Predictions of a model fitted to DFT for possibly hypothetical materials (not simulated directly):

Task: estimate the ML-r2SCAN+U result for V₂ZrO₆ in C2/m, #12.
Answer: enthalpy of formation -2.88 eV atom⁻¹

Q: What does ML-r2SCAN give for ZnTaPd₂ in P4/mmm, #123?
A: The estimated Eg is 0.00 eV.